Estimates, from a fitted model

ML-estimated electron affinity χ [eV]
Al₈P₄C₃ (R3m) 4.0
H₅AuCI₀.₃₃Br₂.₆₇N₂ 3.9
K5Zn1.6Hf2.4Sn5H4S17N 2.9
cobaltic oxide 4.4
RbHgSbS₃ 3.2
KSi₂ 2.5
Al₀.₉In₀.₁P 4.0
BaH11C4I3N8 2.4
Ag3Hg2Cl7 4.3
KNbN₂ (Fd3̄m) 1.9
Zn₃CoSe₃S 4.1
gallium trihydride 2.5
CrAg₂Cl₅ 4.8
AgSnCl₃ 3.2
RbGdZn₃Al₄Te₁₁ 3.8
CsK₂As 0.9